Estimated by a model fitted to DFT

estimated r²SCAN+rVV10 gives the K(111)/YNi2(111) interface a work of separation of 0.83 J/m².

estimated r²SCAN+rVV10 gives the YP(100)/MnO(100) interface (remark: this method failed a lab check: work of separation) a work of separation of 1 J/m².

estimated r²SCAN+rVV10 predicts that Fm-3m PbF2(110) on P31c Ge3N4(10-10) has a work of separation of 1.34 J/m².

estimated r²SCAN+rVV10 gives the Sr(0001)/hexagonal Si3N4(10-10) interface (remark: this method failed a lab check: work of separation) a work of separation of 2.5 J/m².